Machine-learning estimates, not calculations

When the P6_3/mmc nickel antimonide (10-10)/P6/mmm LaGa2 (10-11) interface is calculated with ML-r2SCAN+rVV10, the work of interfacial separation is 1.7 J/m2. When Ag(111) on YTaO4(−111) (M′-fergusonite structure) is calculated with ML-r2SCAN+rVV10 (remark: this method failed a lab check: a work of adhesion's change between two substrates), the work of separation (WoS) is 0.6 J/m2. When the Pm-3n Mo3Ga (110)/P-6m2 tantalum nitride (11-20) interface is calculated with ML-r2SCAN+rVV10, the work of interfacial separation is 4.67 J/m2. When the Fm-3m diiridium phosphide (110)/I-42d copper indium sulfide (110) interface is calculated with ML-r2SCAN+rVV10 (remark: this method failed a lab check: work of separation), the work of interfacial separation is 1.89 J/m2.